Within ML-r2SCAN+SOC, Gd₄B₄O₁₁F₂ [C2/c, monoclinic] is found to have a conduction spin splitting coefficient α of 0.000 eV Å.
Ba(HCl2)2 [Fddd] was studied in ML-r2SCAN+SOC, where its conduction spin splitting coefficient α equals 0.000 eV Å.
Al₂Ge₂O₇ [P2/m, monoclinic] was studied in ML-r2SCAN+SOC, where its conduction spin splitting coefficient α equals 0.000 eV Å.
Li3ScSb2Se6 [C2/m] was studied in ML-r2SCAN+SOC, where its conduction spin splitting coefficient α equals 0.000 eV Å.
C2H8AuBrN4S2 [C2/c] was studied in ML-r2SCAN+SOC, where its conduction spin splitting coefficient α equals 0.000 eV Å.
K2HgSe2 [C2/m] was studied in ML-r2SCAN+SOC, where its conduction spin splitting coefficient α equals 0.000 eV Å.
UMgCaO₅ [C2/c, monoclinic] was studied in ML-r2SCAN+SOC, where its conduction spin splitting coefficient α equals 0.000 eV Å.
Within ML-r2SCAN+SOC, TaCu₂KS₄ [Ama2, orthorhombic] is found to have a conduction spin splitting coefficient α of 0.233 eV Å.